- BaSrIn4O8 (space group No. 15), La_Ba, in the growth that favours it most: ML-r2SCAN with HSE06 band edges (remark: further charges may be stable) formation energy at the VBM for charge state +1 -2.55 eV
- MgInAsS (space group No. 160), Al_Mg, in the growth that favours it most: ML-r2SCAN+rVV10 with HSE06 band edges (remark: further charges may be stable) formation energy at the VBM for charge state +1 -0.58 eV
- zinc oxide (space group No. 225), Cl_O, in the growth that favours it most: ML-r2SCAN with HSE06 band edges (remark: further charges may be stable) formation energy at the VBM for charge state +1 -0.21 eV
- HfPb2WO8 (space group I4/m), Pb vacancy, in the growth that favours it most: ML-r2SCAN with HSE06 band edges (remark: further charges may be stable) formation energy at the VBM for charge state +1 3.15 eV
- SnGeS3 (space group No. 14), Si_Sn, in the growth that favours it most: ML-r2SCAN+rVV10 with HSE06 band edges (remark: further charges may be stable) formation energy at the VBM for charge state +1 1.04 eV
- Sr2Zn2As3 (space group No. 12), Te_As, in the growth that favours it most: ML-r2SCAN with HSE06 band edges (remark: further charges may be stable) formation energy at the VBM for charge state +1 1.02 eV
- Sr2Ge3O8 (space group C2/m), interstitial O, in the growth that favours it most: ML-r2SCAN with HSE06 band edges (remark: further charges may be stable) formation energy at the VBM for charge state +1 1.12 eV
- Ba2TiS4 (space group P21/m), N on S's site, in the growth that favours it most: ML-r2SCAN+rVV10 with HSE06 band edges (remark: further charges may be stable) formation energy at the VBM for charge state +1 2.49 eV